Machine-learning estimates (not first-principles results)

ML-DFT-r2SCAN run on largely disordered RuZr deposited on a-HfO2 (remark: a learned potential made the glass; this method failed a lab check) finished: Φ_m,eff = 3.72 eV
ML-r²SCAN+rVV10 run on a-Nb₀.₉₄Al₀.₀₆O₀.₂₂₁N₁.₄₇₉ (remark: a learned potential made the glass) finished: density ρ = 5.17 g/cm^3
ML-r²SCAN+rVV10 run on Ag2CdSnS4 (silver cadmium tin sulfide) in I-42m, #121 (remark: without LO-TO splitting) finished: highest phonon wavenumber at q = 0 (without LO–TO splitting) = 345 cm^-1
ML-HSE06 + spin-orbit coupling run on interface of Si1−xSnx (x = 0.03125) with ZnS1−xSex (x = 0.625) (substrate: Zn0.6875Cd0.3125S(001)) (remark: this method failed a lab check) finished: valence band offset of Si0.96875Sn0.03125 with respect to ZnS0.375Se0.625 = 0.97 eV
an ML model of a dielectric-dependent hybrid + spin-orbit coupling run on interface of BaxCa1−xHfO3 (x = 0.5) with KTaO3 (substrate: SrTiO3(001)) (remark: this method failed a lab check) finished: valence band offset of Ba0.5Ca0.5HfO3 with respect to KTaO3 = 0.02 eV
ML-r²SCAN+rVV10 run on ordered Cs1.5K0.5CdBrCl3 in Cm, #8 finished: average electron effective mass = 0.49 m₀
ML-r²SCAN+rVV10 run on Tl2MnFe2O7 (thallium manganese iron oxide) in P42/mnm, #136, (101) slab finished: γ_surf = 0.81 J/m^2
ML-DFT-r2SCAN run on Ni4Ta3O14 (nickel tantalum oxide) in P42/mnm, #136, (103) slab finished: work function = 6.68 eV
ML-DFT-PBEsol run on NaCo2N2 in F222 finished: incompressibility = 105 GPa
ML-r²SCAN+rVV10 run on SnGeO2 in P21/m finished: average electron effective mass = 0.39 m₀
ML-r²SCAN+rVV10 run on amorphous zirconium magnesium niobium phosphorus oxide (Mg/(Zr+Mg+Nb+P) = 0.29, Nb/(Zr+Mg+Nb+P) = 0.23, P/(Zr+Mg+Nb+P) = 0.19) (remark: a learned potential made the glass) finished: Young's modulus E = 96 GPa
ML-DFT-r2SCAN run on HfSn2S4 (hafnium tin sulfide) in Pnma, #62, (101) slab, from the bulk band edges finished: ionization potential (IP) = 5.00 eV
ML-DFT-r2SCAN run on V7S8 (vanadium sulfide) in C2/m, #12 finished: incompressibility = 85 GPa
ML-HSE06 + spin-orbit coupling run on interface of ZnO with AlxGa1−xN (x = 0.3125) (substrate: AlN(10−10)) (remark: this method failed a lab check) finished: valence band offset of ZnO with respect to Al0.3125Ga0.6875N = 0.35 eV
ML-r²SCAN+rVV10 run on amorphous Nb62Ti32Ta6 oxide (remark: a learned potential made the glass) finished: density ρ = 4.43 g/cm^3
ML-r²SCAN+rVV10 with HSE06 band edges run on Er (10-11) [P63/mmc] on SnO (001) [P4/nmm] (remark: this method failed a lab check; 4f levels left out) finished: φ_Bn = -0.14 eV